Estimates, from a fitted model

# ML-estimated thermal conductivity k [W/mK]; ML-estimated modulus of compression [GPa]
Rb2GdScI8 (rubidium gadolinium scandium iodide) is 0.501 12.8
tellurium disulfide (space group No. 136) is 1.87 17.4
Ba8Cu5.87Ge40.13 (barium copper germanide) is 7.9 62
SmCrSb (samarium chromium antimonide) (space group No. 216) is 2.92 72
CuZnSe2O8 (space group No. 14) is 2.58 54
As6Ge2Hf is 3.04 70
ZnGeSn2 (space group I-42d) is 14.6 53
Lu5GaSe9 (lutetium gallium selenide) is 1.30 64
VHO2 is 8.2 131
CuSb2Se is 2.27 51
TlRhS2 (thallium rhodium sulfide) is 2.41 64
Ag2InAlSe4 (silver indium aluminum selenide) is 0.60 50.1
YbMg2As2 (ytterbium magnesium arsenide) (space group No. 164) is 3.57 55
EuLiSe2O8 is 2.90 59
AlSF is 6.3 67
InSi2HO6 is 4.76 79
Sn1.002Si3.006P2.92 is 6.1 56
Cs2Zn2O3 is 1.37 50
AgCo1.14Sn0.86S4 (silver cobalt tin sulfide) is 1.27 76
Cd0.99Mg0.01Se is 5.6 52
Dy6WO12 is 2.26 158
BVO4 is 10.8 34.4
CsGaF4 (cesium gallium fluoride) is 1.65 33.9
Ge0.69Ga0.31S is 2.47 32.5
YSbRh is 10.1 112
Gd2SO6 is 3.27 121
Na2Sn3O7 (sodium tin oxide) is 5.6 115
Si0.5Ge0.5O2 is 8.1 45.4
CaNiSb (calcium nickel antimonide) is 21.8 67
KSn2Br5 is 0.498 15.4
K2Sm4Te3S4 is 1.33 38.5
TiGaTe (titanium gallium telluride) is 10.8 70